| Formula | Symmetry | Theory | Electronic permittivity |
|---|---|---|---|
| LiNbS2 | R3m | ML-DFT-HSE06 | 11 |
| HfTcFeSb | F-43m | ML-r2SCANh | 23 |